ML-r²SCAN+rVV10 gives Y3GeTe2 (#71) a heat of formation of -1.5 eV per atom.
ML-DFT (r2SCAN) predicts that MnSn2Br6 (P21) has a heat of formation of -0.9 eV per atom.
ML-r²SCAN+rVV10 predicts that Ru15B24P (#156) has a heat of formation of -0.3 eV per atom.
ML-r²SCAN+rVV10 predicts that CdLuPaBr6 (#44) has a heat of formation of -1.6 eV per atom.
ML-DFT (r2SCAN) gives La2AlSn2 (C2/m) a heat of formation of -0.8 eV per atom.
ML-DFT (r2SCAN) predicts that Sr5Ba2Mg (#55) has a heat of formation of 0.0 eV per atom.
ML-DFT (r2SCAN) gives CaCeCrVO6 (#7) a heat of formation of -3.1 eV per atom.
ML-DFT (r2SCAN) gives ZrCu2Pd2Rh (Amm2) a heat of formation of -0.5 eV per atom.
ML-DFT (r2SCAN) predicts that Mn6Ni5Ir (#160) has a heat of formation of -0.3 eV per atom.
ML-HSEsol predicts that Eu2(CN2)Br2 (C2/m) has a heat of formation of -1.6 eV per atom.
ML-DFT (r2SCAN) predicts that Ga11Sn2Ru6Pt6 (#127) has a heat of formation of -0.4 eV per atom.
ML-DFT (r2SCAN) predicts that SbTaN (#36) has a heat of formation of -0.7 eV per atom.